{"compound": "amorphous Cu–Zr alloy (53 at.% Cu and 47 at.% Zr)", "method": "ML-r2SCAN meta-GGA", "remark": "a learned potential made the glass; the modulus is about 15% above a fully relaxed glass's", "E [GPa]": 78}
{"compound": "amorphous strontium titanium niobium oxide (Ti/(Sr+Ti+Nb) = 0.39, Nb/(Sr+Ti+Nb) = 0.2)", "method": "ML-r2SCAN+rVV10", "remark": "a learned potential made the glass", "E [GPa]": 73}